Estimates from a network trained on simulations.

We ran ML-r2SCAN with HSE06 band edges on an oxygen vacancy defect (Vac_O) in calcium metaniobate (P4_2/mmc, #131) (growth conditions most conducive to defect formation) (remark: further charges may be stable) and found that its formation energy with Fermi level in mid gap is -2.10 eV. When the amorphous AlTaO4/1L-WS2 interface is calculated with ML-r2SCAN with hybrid band edges (remark: a learned potential made the glass; this method failed a lab check), the electron barrier is 1.15 eV. When a sulfur-on-indium antisite defect (S_In) in CuInS2O8 (C2/c, #15) is calculated with ML-r2SCAN with HSE06 band edges (remark: further charges may be stable), the transition level above valence band (+1/0) is 1.13 eV. We ran ML-HSE06 on YBS3 (Pna2_1, #33) and found that its predicted band gap is 3.43 eV.